Surrogate-model predictions

ML-r2SCAN+rVV10 gives the bismuth oxyselenide (101) [I4/mmm]/LiC (101) [Immm] interface a work of interfacial separation of 0.53 J/m^2. ML-r2SCAN+rVV10 predicts that I41md NbP(101) on P42/mnm TiO2(110) (remark: this method failed a lab check: work of separation) has a work of interfacial separation of 0.88 J/m^2.